Estimates, from a fitted model

Columns: ML-estimated elastic modulus E [GPa]; ML-estimated average atomic volume [Å^3]; ML-estimated heat of formation [eV atom⁻¹]; ML-estimated Debye temperature [K]; ML-estimated highest phonon frequency [cm⁻¹]
TbNd$_2$NbO$_7$ is 185, 13.9, -3.58, 431, 818
ZrSbC is 154, 18.1, -0.56, 331, 726
TmSbAs₂ is 81, 23, -0.74, 218, 216
Ti$_{0.87}$Nb$_{0.13}$C is 472, 10.6, -0.95, 885, 694
Nb$_2$Os is 304, 16.4, -0.27, 387, 275
Al2CdSnSe6 is 43.3, 27, -0.80, 209, 395
Ni3.04Al0.8096Sn0.0704Ta0.08 is 219, 11.6, -0.39, 454, 339
MnAlAg2 is 90, 16.3, -0.09, 252, 233
La2.9Sm0.1AlN0.95 is 98, 26, -0.84, 251, 384
TbNiAs is 136, 18.3, -1.10, 302, 223
Se$_2$Ni$_7$ is 140, 12.3, -0.15, 322, 272
Sm$_2$Pt$_2$O$_7$ is 222, 12.4, -2.21, 414, 667
Zr$_{0.5}$Ti$_{0.5}$Si is 255, 16.2, -0.91, 582, 440
Ag3AlF6 (space group P21/c) is 49.4, 13.0, -2.24, 250, 611
H$_4$AlN$_3$ is 53, 8.6, -0.47, 534, 3420
PAuH$_{12}$C$_4$ is 13.2, 10.2, -0.04, 218, 3406